{"compound": "Zn3Ni13", "space_group": "Amm2", "method": "ML-r²SCAN", "Drude plasma frequency [eV]": 4.85}
{"compound": "Cu6YCeYb2Sr2", "space_group": "P4/nmm", "method": "ML-r²SCAN", "Drude plasma frequency [eV]": 3.44}
{"compound": "Co4AlSi3", "space_group": "R3", "method": "ML-r²SCAN, from the Fermi surface", "average Drude plasma frequency [eV]": 2.25}
{"compound": "Pt2Ca4Sr", "space_group": "P321", "method": "ML-r²SCAN", "Drude plasma frequency [eV]": 2.01}
{"compound": "Nb8Te4SeO3", "space_group": "R-3m", "method": "ML-r²SCAN+rVV10", "Drude plasma frequency [eV]": 2.62}
{"compound": "Ni21Sc3Er16Ge40", "space_group": "C2/c", "method": "ML-r²SCAN", "Drude plasma frequency [eV]": 2.11}
{"compound": "ScLaAs", "space_group": "I4/mmm", "method": "ML-r²SCAN+rVV10", "Drude plasma frequency [eV]": 2.66}
{"compound": "RuPd2O6", "space_group": "P4_2/mnm", "method": "ML-r²SCAN", "Drude plasma frequency [eV]": 1.55}
{"compound": "Ba3Fe2B3Pd14", "space_group": "P2_1/m", "method": "ML-r²SCAN", "Drude plasma frequency [eV]": 2.34}
{"compound": "Mo2Nb3Zr", "space_group": "P4/mmm", "method": "ML-r²SCAN", "Drude plasma frequency [eV]": 5.64}
{"compound": "GeBi6Pd4", "space_group": "P-6", "method": "ML-r²SCAN", "Drude plasma frequency [eV]": 4.02}
{"compound": "Bi2ZnSrBa4S10", "space_group": "R3m", "method": "ML-r²SCAN+rVV10", "Drude plasma frequency [eV]": 1.57}
{"compound": "Ir3InMnZr2Gd3", "space_group": "P4mm", "method": "ML-r²SCAN", "Drude plasma frequency [eV]": 2.81}
{"compound": "V10Ta5C6", "space_group": "Cm", "method": "ML-r²SCAN", "Drude plasma frequency [eV]": 2.66}
{"compound": "Ta6B4C5", "space_group": "P-3m1", "method": "ML-r²SCAN", "Drude plasma frequency [eV]": 4.67}
{"compound": "Sn4In3Zr3S14", "space_group": "Cmc2_1", "method": "ML-r²SCAN+rVV10, from the Fermi surface", "average Drude plasma frequency [eV]": 0.97}
{"compound": "Hf2Rh2Sn", "space_group": "Cm", "method": "ML-r²SCAN", "Drude plasma frequency [eV]": 2.14}
{"compound": "Sn4ZnPt3La2", "space_group": "P-4m2", "method": "ML-r²SCAN", "Drude plasma frequency [eV]": 4.49}
{"compound": "Cr3V3As2", "space_group": "R32", "method": "ML-r²SCAN", "Drude plasma frequency [eV]": 3.37}
{"compound": "Ga3Pd2Sc", "space_group": "C2/c", "method": "ML-r²SCAN", "Drude plasma frequency [eV]": 3.65}
{"compound": "GaPtBe2", "space_group": "P2_1/m", "method": "ML-r²SCAN", "Drude plasma frequency [eV]": 6.17}
{"compound": "Mo15Sn3Se19", "space_group": "P2_1/m", "method": "ML-r²SCAN", "Drude plasma frequency [eV]": 0.88}
{"compound": "CuRh2Y3", "space_group": "P4/mmm", "method": "ML-r²SCAN, from the Fermi surface", "average Drude plasma frequency [eV]": 4.72}
{"compound": "In9Au2La3", "space_group": "Immm", "method": "ML-r²SCAN", "Drude plasma frequency [eV]": 3.23}